Machine-learning estimates for possibly hypothetical materials (not first-principles results).

ML-r²SCAN predicts that non-crystalline Si<sub>0.91</sub>Sr<sub>0.09</sub>O<sub>0.33</sub>N<sub>1.05</sub> (remark: a learned potential made the glass) has a static dielectric constant of 8.5.
ML-r²SCAN gives amorphous Ta49Si47Hf4 oxide (remark: a learned potential made the glass) a static dielectric constant of 9.2.
ML-r²SCAN gives non-crystalline GeO<sub>2</sub>-doped BaO (17 mol% GeO<sub>2</sub>) (remark: a learned potential made the glass) a static dielectric constant of 16.5.
ML-r²SCAN predicts that non-crystalline Ga<sub>2</sub>O<sub>3</sub>/P<sub>2</sub>O<sub>5</sub>-doped MgO (7.4 mol% Ga<sub>2</sub>O<sub>3</sub> and 6.9 mol% P<sub>2</sub>O<sub>5</sub>) (remark: a learned potential made the glass) has a static dielectric constant of 9.4.
ML-r²SCAN gives non-crystalline Nb<sub>2</sub>O<sub>5</sub>-CaO-GeO<sub>2</sub> (27.9 mol% CaO and 25 mol% GeO<sub>2</sub>, balance Nb<sub>2</sub>O<sub>5</sub>) (remark: a learned potential made the glass) a static dielectric constant of 17.4.
ML-r²SCAN predicts that amorphous Al43Si35P22 oxide (remark: a learned potential made the glass) has a static dielectric constant of 4.86.
ML-r²SCAN gives non-crystalline InO<sub>0.25</sub>N<sub>0.83</sub> (remark: a learned potential made the glass) a static dielectric constant of 19.5.
ML-r²SCAN gives non-crystalline Si<sub>0.63</sub>Y<sub>0.37</sub>O<sub>0.81</sub>N<sub>0.67</sub> (remark: a learned potential made the glass) a static dielectric constant of 12.0.
ML-r²SCAN gives non-crystalline Al<sub>0.58</sub>Sr<sub>0.42</sub>O<sub>0.52</sub>N<sub>0.52</sub> (remark: a learned potential made the glass) a static dielectric constant of 12.3.
ML-r²SCAN gives amorphous Hf55Ta31Nb14 oxide (remark: a learned potential made the glass) a static dielectric constant of 19.2.
ML-r²SCAN predicts that non-crystalline SiO<sub>2</sub>-doped CaO (10 mol% SiO<sub>2</sub>) (remark: a learned potential made the glass) has a static dielectric constant of 13.0.
ML-r²SCAN predicts that amorphous Sn70Zr30 oxynitride with 41% N (remark: a learned potential made the glass) has a static dielectric constant of 22.8.
ML-r²SCAN predicts that non-crystalline Te<sub>33</sub>Se<sub>32</sub>Si<sub>27</sub>S<sub>8</sub> (remark: a learned potential made the glass) has a static dielectric constant of 8.2.
ML-r²SCAN gives amorphous Ge27Si10S41Te22 (remark: a learned potential made the glass) a static dielectric constant of 11.3.
ML-r²SCAN gives non-crystalline Ta<sub>2</sub>O<sub>5</sub>-Al<sub>2</sub>O<sub>3</sub>-SiO<sub>2</sub> (36.1 mol% SiO<sub>2</sub> and 25.4 mol% Al<sub>2</sub>O<sub>3</sub>, balance Ta<sub>2</sub>O<sub>5</sub>) (remark: a learned potential made the glass) a static dielectric constant of 9.9.
ML-r²SCAN gives non-crystalline La<sub>53</sub>N<sub>47</sub> (density 2.359 g/cm³) (remark: a learned potential made the glass) a static dielectric constant of 20.6.